| Crystal | Symmetry | Case | Theory | Remark | Result |
|---|---|---|---|---|---|
| Al₂DyCaNaO₆ | P1̄ | - | ML-HSE06 | - | optical dielectric constant 2.98 |
| Ti(P) alloy at 450 K | - | - | ML-r2SCAN | - | free energy of grain boundary segregation -0.69 eV |
| amorphous As25Te31Se35S9 | - | - | ML-r2SCAN+rVV10 | a learned potential made the glass | E 16.4 GPa |
| FeMgK | Imm2 | - | ML-r2SCAN | - | compression modulus 17.3 GPa |
| ordered Rb₂Hf₀.₅Zr₀.₅S₃ | Cmcm | temp. 300 K | ML-r2SCAN+rVV10 | - | lattice thermal conductivity κ_pure of isotopically pure material 0.87 W/m-K |
| CrTi₁₅C₁₃(0001) slab | R3m | - | ML-r2SCAN | - | WF 4.36 eV |
| Be₂SiON₂ | Cmc2₁ | - | ML-r2SCAN | - | ε(0) 8.0 |
| MnMoP₂ | P6₃/mmc | - | ML-r2SCAN | - | compression modulus 145 GPa |
| Rh(Zn) alloy at 600 K | - | - | ML-r2SCAN | - | free energy of grain boundary segregation -0.24 eV |
| S₃MnIr₄ | Pmmm | V_S⁰, S-rich conditions | ML-r2SCAN | - | defect formation enthalpy ΔHf 1.98 eV |
| F4̄3m GaP(111)B with a P6₃/mmc ZrNi₃(101̄0) overlayer | - | - | ML-r2SCAN+rVV10 | this method failed a lab check | ideal work of separation 3.25 J/m^2 |
| TbO₄Ag(111) slab | F4̄3m | - | ML-r2SCAN | - | r2SCAN-calculated adsorption energy E_ads for CO -1.31 eV |